Estimated by a model fitted to DFT

| crystal | space group | system | functional | remark | donor level (0/+) below E_c [eV] |
|---|---|---|---|---|---|
| beta-Si3N4 | P63/m, #176 | B on the Si site neighboring Se on the N site (B(Si)–Se(N)) | ML-predicted hybrid DFT (HSE06) | shallow levels aren't counted | 5.61 |
| Ge | - | Si on a lattice site neighboring an interstitial Cr atom (Si(Ge)–Cr(i)) | ML-hybrid DFT (HSE06) | shallow levels aren't counted | 0.05 |